Values estimated by a neural network for real and hypothetical materials (not calculations).

Q: What does ML-DD-r2SCANH with spin-orbit coupling give for monoclinic Al<sub>2</sub>GeSiTe<sub>6</sub> (Cc)?
A: The excess of the smallest direct bandgap over the fundamental bandgap at the DD-r2SCANH level is 0.159 eV.